glassy Hf0.61Nb0.31Ta0.08O2.195 by ML-r2SCAN+rVV10 (remark: a learned potential made the glass) → formation energy -3.4 eV atom⁻¹
glassy Al0.14In0.12As0.28S0.46 by ML-r2SCAN+rVV10 (remark: a learned potential made the glass) → formation energy -0.6 eV atom⁻¹
glassy Zr0.5P0.32Ta0.18O2.25 by ML-r2SCAN+rVV10 (remark: a learned potential made the glass) → formation energy -3.2 eV atom⁻¹
glassy Hf0.6Al0.22Si0.18O1.89 by ML-r2SCAN+rVV10 (remark: a learned potential made the glass) → formation energy -3.5 eV atom⁻¹
amorphous Zr61Ti20La14Hf5 oxide by ML-r2SCAN+rVV10 (remark: a learned potential made the glass) → formation energy -3.6 eV atom⁻¹
glassy AlLaOxNy (Al:La = 90:10, O:N = 32:68) by ML-r2SCAN+rVV10 (remark: a learned potential made the glass) → formation energy -2.0 eV atom⁻¹
amorphous Fe54P35Si4B7 by ML-DFT-r2SCAN (remark: a learned potential made the glass) → formation energy -0.1 eV atom⁻¹
glassy Zr0.5Sr0.5O1.5 by ML-r2SCAN+rVV10 (remark: a learned potential made the glass) → formation energy -3.5 eV atom⁻¹
glassy P0.36Ge0.3Hf0.22Sn0.12O2.18 by ML-r2SCAN+rVV10 (remark: a learned potential made the glass) → formation energy -2.4 eV atom⁻¹
glassy Al0.43Te0.31S0.26 by ML-r2SCAN+rVV10 (remark: a learned potential made the glass) → formation energy -0.7 eV atom⁻¹
amorphous H82Mo18 at 2.404 g/cm³ by ML-r2SCAN+rVV10 (remark: a learned potential made the glass) → formation energy 0.1 eV atom⁻¹
melt-quenched amorphous Fe0.45Ta0.25Co0.22Hf0.08 by ML-DFT-r2SCAN (remark: a learned potential made the glass) → formation energy 0.1 eV atom⁻¹